Machine-learning estimates (not first-principles results)

| Compound | Method | Remark | Electron barrier [eV] |
|---|---|---|---|
| orthorhombic RuAs2 (010) with a hexagonal ScTe (10-11) overlayer | ML-r²SCAN+rVV10 with HSE06 band edges | this method failed a lab check | 0.05 |